Output of a DFT surrogate for real and hypothetical materials (not simulated directly):

formula  space group  system  method  remark  result
Nb-Ga-Ti-O glass (cation ratio Nb:Ga:Ti = 68:26:6)  -  -  ML-r²SCAN+rVV10  a learned potential made the glass  average number of nearest neighbors per cation 5.3
RaAgScTe₂Se  P2₁  -  ML-r²SCAN+rVV10  -  modulus of elasticity 59 GPa
CrNbPt4  C2/m  -  ML-DFT (r2SCAN)  -  ρ_calc 17 g/cm^3
Sc2(CO2)O2  P-3m1  -  ML-r²SCAN shifted to the HSE06 gap  -  long-wavelength Δn 0.18
LiTaVO₇  C2/m  T/K = 300  ML-r²SCAN+U  -  lattice contribution to the thermal diffusivity 1.1 mm²/s
MgCd2ZnSe4  I-4  Cu on Mg's site  ML-hybrid DFT (HSE06)  further charges may be stable  donor level (+1/0) below E_c 2.1 eV
Co₃IrTe₈  C2/m  -  ML-r²SCAN+rVV10  -  Poisson's ratio ν 0.33
Sr4Bi3F17  P1  -  ML-DFT (r2SCAN)  -  summed IR intensity ΣI_IR 6995 km/mol
Si-Ge-B-P-O glass (cation ratio Si:Ge:B:P = 71:16:7:6)  -  -  ML-r²SCAN+rVV10  a learned potential made the glass  average number of nearest neighbors per cation 3.9
Sr₂CoTiO₆  P4/mmm  -  ML-r²SCAN+U  -  elastic stiffness C66 108 GPa
HfThO4  P-4m2  neutral O vacancy  ML-DFT (r2SCAN)  -  M_tot(with vacancy) − M_tot(pristine) 0.00 Bohr magnetons
In(101) [I4/mmm]/NbSi₂(0001) [P6₂22]  -  -  ML-r²SCAN+rVV10  -  shortest nearest-neighbour distance across the interface 2.7 angstrom
BaFe₂SiC  Cmcm  -  ML-DFT (r2SCAN)  -  λ × ρ_0 40 ×10⁻¹⁶ Ω m²
Ba₂Co₂ClF₇  P2₁/m  -  ML-r²SCAN+U  -  universal anisotropy index A^U 0.4
Si(NbO₄)(OH)  C2/c  -  ML-DFT (r2SCAN)  -  valence-band separation E_v1 − E_v2 0.09 eV
InS  R-3m  -  ML-r²SCAN+rVV10  -  estimated volume deformation potential of the band gap a_V 0.4 eV